Compound; Symmetry; Case; Theory; Remark; Result
Zr2Ti5Co2Ni; Immm; (011)-oriented surface; ML-DFT (r2SCAN); -; work function 3.63 eV
Cu(111) in contact with ZnWO4(010) (wolframite type); -; -; ML-r2SCAN+rVV10; this method failed a lab check; work of separation 0.84 J/m²